## amorphous Co73Fe16P8Zr3
ML-r²SCAN results
remark: a learned potential made the glass; the modulus is about 15% above a fully relaxed glass's
Young's modulus (Y): 155 GPa

## amorphous Bi0.5Te0.37Ta0.13O1.81
ML-r²SCAN+rVV10 results
remark: a learned potential made the glass
Young's modulus (Y): 47.2 GPa

## amorphous Te0.64Si0.3Ge0.06
ML-r²SCAN+rVV10 results
remark: a learned potential made the glass
Young's modulus (Y): 17.8 GPa

## amorphous Ge0.64S0.19Te0.17
ML-r²SCAN+rVV10 results
remark: a learned potential made the glass
Young's modulus (Y): 46.3 GPa

## amorphous Hf43Al31Si26 oxynitride with 44% N
ML-r²SCAN+rVV10 results
remark: a learned potential made the glass
Young's modulus (Y): 163 GPa

## amorphous B52Bi48 oxynitride with 33% N
ML-r²SCAN+rVV10 results
remark: a learned potential made the glass
Young's modulus (Y): 54 GPa

## amorphous Hf57Fe26Al17 oxide
ML-r²SCAN+rVV10 results
remark: a learned potential made the glass
Young's modulus (Y): 137 GPa

## amorphous Te0.33Zr0.31Ti0.19Y0.17O1.92
ML-r²SCAN+rVV10 results
remark: a learned potential made the glass
Young's modulus (Y): 84 GPa

## amorphous silicon calcium oxynitride (Si0.8Ca0.2O0.703N0.731)
ML-r²SCAN+rVV10 results
remark: a learned potential made the glass
Young's modulus (Y): 133 GPa

## amorphous Te0.65Zr0.3Ge0.05Ox
ML-r²SCAN+rVV10 results
remark: a learned potential made the glass
Young's modulus (Y): 55 GPa

## amorphous Si0.65Ti0.23P0.12O2.06
ML-r²SCAN+rVV10 results
remark: a learned potential made the glass
Young's modulus (Y): 62 GPa

## amorphous Al50La26Zr24 oxide
ML-r²SCAN+rVV10 results
remark: a learned potential made the glass
Young's modulus (Y): 114 GPa

## amorphous Mg0.37Al0.32Zr0.31O1.47
ML-r²SCAN+rVV10 results
remark: a learned potential made the glass
Young's modulus (Y): 135 GPa

## amorphous Al0.64Na0.3Zn0.06O1.17
ML-r²SCAN+rVV10 results
remark: a learned potential made the glass
Young's modulus (Y): 92 GPa

## amorphous Ta60S40
ML-r²SCAN+rVV10 results
remark: a learned potential made the glass
Young's modulus (Y): 132 GPa

## amorphous Si0.77W0.16Sn0.07O2.16
ML-r²SCAN+rVV10 results
remark: a learned potential made the glass
Young's modulus (Y): 56 GPa

## amorphous Co41Fe20Sb23Nb16
ML-r²SCAN results
remark: a learned potential made the glass; the modulus is about 15% above a fully relaxed glass's
Young's modulus (Y): 109 GPa

## amorphous Si0.6Zn0.28B0.06P0.06O1.72
ML-r²SCAN+rVV10 results
remark: a learned potential made the glass
Young's modulus (Y): 58 GPa

## amorphous Y0.5Hf0.29Nb0.14Al0.07O1.78
ML-r²SCAN+rVV10 results
remark: a learned potential made the glass
Young's modulus (Y): 122 GPa

## amorphous Se0.52Sb0.28Si0.17As0.03
ML-r²SCAN+rVV10 results
remark: a learned potential made the glass
Young's modulus (Y): 17.2 GPa

## amorphous In0.82Zn0.11Si0.07O1.48
ML-r²SCAN+rVV10 results
remark: a learned potential made the glass
Young's modulus (Y): 104 GPa

## amorphous silicon-carbon-nitrogen-hydrogen (48 at.% Si, 31 at.% C, 5 at.% N and 16 at.% H, 2.048 g/cm3)
ML-r²SCAN+rVV10 results
remark: a learned potential made the glass
Young's modulus (Y): 111 GPa

## amorphous silicon magnesium oxynitride (Si0.88Mg0.12O0.901N0.653)
ML-r²SCAN+rVV10 results
remark: a learned potential made the glass
Young's modulus (Y): 143 GPa

## amorphous Ta0.77Nb0.18Ti0.05O2.48
ML-r²SCAN+rVV10 results
remark: a learned potential made the glass
Young's modulus (Y): 88 GPa

## amorphous aluminum zirconium oxynitride (Al0.52Zr0.48O0.907N0.556)
ML-r²SCAN+rVV10 results
remark: a learned potential made the glass
Young's modulus (Y): 157 GPa

## amorphous W0.42Ta0.32Mo0.26
ML-r²SCAN results
remark: a learned potential made the glass; the modulus is about 15% above a fully relaxed glass's
Young's modulus (Y): 186 GPa

## amorphous Se0.45Ga0.3Te0.25
ML-r²SCAN+rVV10 results
remark: a learned potential made the glass
Young's modulus (Y): 26.5 GPa

## amorphous C-Si (46 at.% Si, balance C, 2.406 g/cm3)
ML-r²SCAN+rVV10 results
remark: a learned potential made the glass
Young's modulus (Y): 212 GPa

## amorphous silicon-nitrogen-hydrogen (66 at.% Si, 18 at.% N and 16 at.% H, 2.304 g/cm3)
ML-r²SCAN+rVV10 results
remark: a learned potential made the glass
Young's modulus (Y): 113 GPa

## amorphous C0.57B0.43 (2.778 g/cm3)
ML-r²SCAN+rVV10 results
remark: a learned potential made the glass
Young's modulus (Y): 465 GPa

## amorphous Ta65Ni16La19
ML-r²SCAN results
remark: a learned potential made the glass; the modulus is about 15% above a fully relaxed glass's
Young's modulus (Y): 75 GPa

## amorphous Se0.64Ge0.21Te0.15
ML-r²SCAN+rVV10 results
remark: a learned potential made the glass
Young's modulus (Y): 14.3 GPa